- ScF3 (scandium(III) fluoride) (Pm-3m), O_F defect: ML-r2SCAN with HSE06 band edges (remark: further charges may be stable) acceptor ionization energy (0/1-) 4.37 eV
- amorphous In47Na40Be13 oxide: ML-r2SCAN+rVV10 (remark: a learned potential made the glass) ρ 5.07 g/cm^3
- LaAl0.75Ga0.25O3/BiAl0.25Sc0.75O3 on K0.5Ag0.5NbO3(001): an ML model of a dielectric-dependent hybrid + SOC (remark: this method failed a lab check) valence-band edge of the first layer above that of the second layer -0.92 eV
- AgCuO4Y2 (P-6m2): ML-r2SCAN+rVV10 E_form -2.57 eV/atom
- Mo3S4 on ZnTe (001): ML-r2SCAN with HSE06 band edges (remark: this method failed a lab check) barrier height Φ_Bn 1.49 eV
- a-Mg81Ga11Se8: ML-r2SCAN with HSE06's shift (remark: a learned potential made the glass; this method failed a lab check) estimated Tauc bandgap E_g 2.02 eV
- SiTi2Zr (P4_2/n): ML-r²SCAN estimated bandgap 0.00 eV
- RhSSn (P2_1/c), C_S defect: ML-r2SCAN with HSE06 band edges (remark: further charges may be stable) acceptor ionization energy (0/1-) 0.21 eV
- Ag3Br8Cs3Pb (R3m): ML-r2SCAN+rVV10 G-modulus 7.2 GPa
- monolayer PtSe2 on Ag(111): ML-r2SCAN+rVV10 with HSE06 band edges (remark: this method failed a lab check) barrier height Φ_Bn 0.73 eV
- Fm-3m TiN(100) on R3m RbIO3(11-20): ML-r2SCAN+rVV10 with HSE06 band edges (remark: this method failed a lab check) barrier height Φ_Bn 1.02 eV
- Au3C2Mo4N (P-3m1): ML-r²SCAN G-modulus 83 GPa